- Nb0.73Ti0.27FeSb: ML-estimated Poisson coefficient ~ 0.28
- Fe7P3: ML-estimated Poisson coefficient ~ 0.27